A fitted model's guesses for materials that may not exist (not first-principles results)

crystal & space group & system & theory & remark & result \\
\hline
amorphous Si78Ba12K10 oxide & - & - & ML-r²SCAN with HSE06's shift & a learned potential made the glass; this method failed a lab check & estimated Tauc bandgap Eg 6.4 eV \\
Zr2Ti2Cu2O & I4/mmm, No. 139 & - & ML-DFT (r2SCAN) & - & intraband plasma frequency 2.8 eV \\
NaCa3OsO6 & R-3c, No. 167 & - & ML-r²SCAN and HSE06 & - & static dielectric constant ε0 14 \\
SnInAl2HfN5 & Cc, No. 9 & (010) facet & ML-DFT (r2SCAN) & - & IP 4.6 eV \\
film of crystalline NbZrC2 on a-HfO2 & - & - & ML-DFT (r2SCAN) & a learned potential made the glass & work of adhesion Wad for rigid separation 1.7 J/m2 \\
Ca4Al2Te2O5 & P4/mbm, No. 127 & neutral O vacancy (V_{O}), O-rich & ML-DFT (r2SCAN) & - & formation enthalpy 6.4 eV \\
CuAu(101)/K-terminated KMgF3(001) (cubic perovskite structure) & - & - & ML-r²SCAN+rVV10 & this method failed a lab check & interface separation energy 0.3 J/m2 \\
Ca25Tl18Zn2Bi12Rh3 & Cmmm, No. 65 & - & ML-DFT (r2SCAN) & - & incompressibility 41 GPa \\
W & P63/mmc & dilute Mo solute & ML-DFT (r2SCAN) & - & heat of solution ΔH_sol from the pure element 0.0 eV \\
Sr3YB24 & Pmmm, No. 47 & - & ML-DFT (r2SCAN) & - & intraband plasma frequency 3.2 eV \\
Sn3CoO4 & R-3m & (101) surface & ML-DFT (r2SCAN) & - & IP 4.6 eV \\
melt-quenched amorphous GeO2–TiO2–Al2O3–PbO (59.9 mol% GeO2, 23.5 mol% TiO2, 7 mol% Al2O3, 9.6 mol% PbO) & - & - & ML-DFT (r2SCAN) & a learned potential made the glass & low-frequency dielectric constant 10 \\
PtInSb & P4/nmm, No. 129 & - & ML-DFT (r2SCAN) & - & plasma energy ħω_p (r2SCAN) 5.5 eV \\
InxGa1−xP (x = 0.125)/GaP heterojunction on GaP(110) & - & - & ML-HSE06 + spin-orbit coupling & this method failed a lab check & valence band offset Ev(In0.125Ga0.875P) − Ev(GaP) 0.1 eV \\
YAuSe2 & P-42_1m, No. 113 & - & ML-DFT (r2SCAN) & - & enthalpy of formation -1.3 eV per atom \\
Ce3Fe2In3 & P-62m & (21-31) surface & ML-DFT (r2SCAN) & - & specific surface energy 1.0 J/m2 \\
I-42d MgGeAs2(110) on P3221 SiO2(10-10) & - & - & ML-r²SCAN+rVV10 with HSE06 band edges & - & valence band offset Ev(MgGeAs2) − Ev(SiO2) 3.7 eV \\
Sc6SeO12 & R-3, No. 148 & - & ML-DFT (r2SCAN) & - & estimated band gap 3.2 eV \\
HgPdTeO6 & P-31c, No. 163 & - & ML-DFT (r2SCAN) & - & conduction-band effective mass 0.6 m₀ \\
Mg3Rh2Ag & Cmmm, No. 65 & - & ML-DFT (r2SCAN) & - & estimated band gap 0.0 eV \\
In(TeO3)Cl & P2_1/c, No. 14 & - & ML-r²SCAN+rVV10 & without LO-TO splitting & maximum zone-center phonon frequency (no LO-TO splitting) 758 1/cm \\
ZnBeSe2 & R3m, No. 160 & - & ML-DFT (r2SCAN) & - & incompressibility 70 GPa \\
Ge(111) covered by LaZn5 & - & - & ML-r²SCAN with HSE06 band edges & this method failed a lab check & ΦBn 0.4 eV \\
Tl3In & Cmmm, No. 65 & - & ML-DFT (r2SCAN) & - & estimated band gap 0.0 eV \\